Machine-learning estimates for possibly hypothetical materials (not first-principles results):

With ML-r2SCAN with HSE06 band edges, we obtain for Ta2Si on O-terminated diamond(110) (remark: this method failed a lab check) an n-type SBH of 3.2 eV.
Calculations on O₆Sr₃W (R-3c, #167) with ML-DFT-r2SCAN yield an average electron effective mass of 1.6 m₀.
With ML-r2SCAN with HSE06 band edges, we obtain for a vacant Ba site (Vac_Ba) in BaHgO₇P₂ (P-1, #2) (at the chemical potential limit most favorable to the defect) (remark: further charges may be stable) a formation energy with the Fermi level at midgap of 1.5 eV.
Calculations on Sr vacancy (Vac_Sr) diffusion in CdO₂Sr (Cmcm, #63) (ion charge: 2, path: the easiest) with ML-r2SCAN on a learned potential's paths yield a migration barrier of 1.5 eV.
Calculations on the interface between Rh(001) and Mo₂N(100) with ML-r2SCAN+rVV10 (remark: this method failed a lab check) yield a work of separation W_sep of 4.5 J/m2.
With ML-DFT-HSE06, we obtain for CrF3 (Pm-3m) a high-frequency dielectric constant of 2.4.
Calculations on amorphous La87Ni13 oxynitride with 71% N with ML-r2SCAN with HSE06's shift (remark: a learned potential made the glass; this method failed a lab check) yield an estimated Tauc optical gap of 2.5 eV.
With ML-r2SCAN+U and HSE06, we obtain for Sr2ScMoO6 (C2/m) a static dielectric constant ε0 of 34.
With ML-r2SCAN with HSE06's shift, we obtain for amorphous Al₀.₇₄Mg₀.₁₈Ba₀.₀₈O₀.₄₄₆N₀.₆₁₆ (remark: a learned potential made the glass; this method failed a lab check) an estimated Tauc optical gap of 3.8 eV.
Calculations on a-Hf₀.₆Y₀.₄O₁.₈/1L MoSe₂ with ML-r2SCAN with hybrid band edges (remark: a learned potential made the glass; this method failed a lab check) yield a CBO (Hf₀.₆Y₀.₄O₁.₈ relative to MoSe₂) of 2.5 eV.
With ML-DFT-r2SCAN, we obtain for La₃Zn (Cmcm, #63) a free-carrier plasma frequency of 2.5 eV.
With ML-r2SCAN+rVV10, we obtain for the (001) surface plane of AsGaRh₂ (Pmc2₁, #26) a surface energy σ of 1.7 J/m2.
Calculations on MgNi3Co (P4mm) with ML-DFT-PBEsol yield a bulk elastic modulus of 162 GPa.
With ML-DFT-r2SCAN, we obtain for Ti2Al5Ga2Si6W3 (P-1) an estimated energy band gap of 0.0 eV.
With ML-DFT-r2SCAN, we obtain for the (110) surface plane of CoPtSr (Imma, #74) an electron work function of 2.7 eV.
Calculations on Fe₃Pt/4H-SiC(000-1) with ML-DFT-r2SCAN yield an energy per unit interface area of 2.2 J/m2.